# Approximate values from a learned model for known or invented materials

Formula  Method  Remark  Result
Si$_{0.95}$Y$_{0.05}$O$_{1.09}$N$_{0.59}$ glass  ML-DFT (r2SCAN)  a learned potential made the glass  estimated bandgap with tail states 3.5 eV
amorphous Sb44Sc42La14 oxide  ML-hybrid DFT (HSE06)  a learned potential made the glass  estimated bandgap with tail states 4.4 eV
Se$_{45}$Na$_{26}$Ge$_{22}$Si$_7$ glass  ML-hybrid DFT (HSE06)  a learned potential made the glass  estimated band gap excluding tail states 2.4 eV
As$_{32}$Ge$_{31}$Se$_{24}$Te$_{13}$ glass  ML-hybrid DFT (HSE06)  a learned potential made the glass  estimated band gap excluding tail states 1.6 eV
Ge$_{0.51}$Ta$_{0.36}$Al$_{0.13}$O$_{1.62}$N$_{0.33}$ glass  ML-DFT (r2SCAN)  a learned potential made the glass  estimated bandgap with tail states 2.9 eV
Al$_2$O$_3$-SrO-SiO$_2$ glass (molar ratio 29:51.6:19.4)  ML-hybrid DFT (HSE06)  a learned potential made the glass  estimated bandgap with tail states 5.0 eV
Al$_{0.61}$Si$_{0.39}$O$_{1.38}$N$_{0.21}$ glass  ML-DFT (r2SCAN)  a learned potential made the glass  estimated bandgap with tail states 3.7 eV
Te$_{44}$Si$_{32}$Se$_{14}$Ga$_{10}$ glass  ML-r²SCAN+D3  a learned potential made the glass  estimated band gap excluding tail states 1.5 eV
amorphous As94Sr6 oxynitride with 40% N  ML-hybrid DFT (HSE06)  a learned potential made the glass  estimated bandgap with tail states 3.2 eV
Te$_{42}$Se$_{41}$Si$_{11}$Sb$_6$ glass  ML-r²SCAN+D3  a learned potential made the glass  estimated band gap excluding tail states 1.2 eV
amorphous Si46Y38Sc16 oxynitride with 21% N  ML-DFT (r2SCAN)  a learned potential made the glass  estimated bandgap with tail states 3.6 eV
Si$_{0.71}$Sc$_{0.29}$O$_{0.95}$N$_{0.61}$ glass  ML-hybrid DFT (HSE06)  a learned potential made the glass  estimated bandgap with tail states 4.2 eV
Al$_{0.44}$Ta$_{0.31}$Si$_{0.25}$O$_{1.29}$N$_{0.43}$ glass  ML-hybrid DFT (HSE06)  a learned potential made the glass  estimated bandgap with tail states 3.7 eV
Se$_{47}$Ge$_{24}$Te$_{18}$Sb$_{11}$ glass  ML-hybrid DFT (HSE06)  a learned potential made the glass  estimated band gap excluding tail states 1.8 eV
Se$_{67}$Te$_{21}$Ge$_{12}$ glass  ML-hybrid DFT (HSE06)  a learned potential made the glass  estimated band gap excluding tail states 1.9 eV
amorphous Al55Mg23Ti13Si9 oxide  ML-hybrid DFT (HSE06)  a learned potential made the glass  estimated bandgap with tail states 4.6 eV
amorphous La48Sc29Ti23 oxide  ML-DFT (r2SCAN)  a learned potential made the glass  estimated bandgap with tail states 3.6 eV
amorphous Ga49Y44Al7 oxynitride with 28% N  ML-DFT (r2SCAN)  a learned potential made the glass  estimated bandgap with tail states 2.9 eV
Ta$_2$O$_5$-SiO$_2$ glass (molar ratio 48.1:51.9)  ML-hybrid DFT (HSE06)  a learned potential made the glass  estimated bandgap with tail states 4.9 eV
MgO-SiO$_2$-Al$_2$O$_3$ glass (molar ratio 62.9:24.7:12.4)  ML-DFT (r2SCAN)  a learned potential made the glass  estimated bandgap with tail states 3.9 eV
Sc$_{0.5}$Ga$_{0.34}$Sr$_{0.16}$O$_{1.3}$N$_{0.08}$ glass  ML-hybrid DFT (HSE06)  a learned potential made the glass  estimated bandgap with tail states 4.2 eV
Si$_{0.54}$Y$_{0.37}$La$_{0.09}$O$_{0.94}$N$_{0.55}$ glass  ML-DFT (r2SCAN)  a learned potential made the glass  estimated bandgap with tail states 3.4 eV
amorphous Si70Al17La13 oxide  ML-DFT (r2SCAN)  a learned potential made the glass  estimated bandgap with tail states 4.4 eV
amorphous La32Al29Si23Y16 oxide  ML-DFT (r2SCAN)  a learned potential made the glass  estimated bandgap with tail states 4.4 eV
Ge$_{49}$Se$_{25}$Te$_{19}$Sb$_7$ glass  ML-r²SCAN+D3  a learned potential made the glass  estimated band gap excluding tail states 1.1 eV
amorphous Ge33Ga17Si43Se7  ML-r²SCAN+D3  a learned potential made the glass  estimated band gap excluding tail states 1.6 eV
Se$_{93}$Ga$_7$ glass  ML-r²SCAN+D3  a learned potential made the glass  estimated band gap excluding tail states 1.5 eV
MgO-doped SiO$_2$ glass (24 mol% MgO)  ML-DFT (r2SCAN)  a learned potential made the glass  estimated bandgap with tail states 4.5 eV
SiO$_2$-La$_2$O$_3$-Y$_2$O$_3$ glass (molar ratio 61.1:25:13.9)  ML-DFT (r2SCAN)  a learned potential made the glass  estimated bandgap with tail states 4.5 eV
amorphous As19Ge10Si5Te66  ML-r²SCAN+D3  a learned potential made the glass  estimated band gap excluding tail states 1.0 eV
Se$_{60}$Si$_{26}$Sb$_{14}$ glass  ML-r²SCAN+D3  a learned potential made the glass  estimated band gap excluding tail states 2.0 eV
SiO$_2$-Y$_2$O$_3$-TiO$_2$ glass (molar ratio 73.5:20.5:6)  ML-DFT (r2SCAN)  a learned potential made the glass  estimated bandgap with tail states 3.7 eV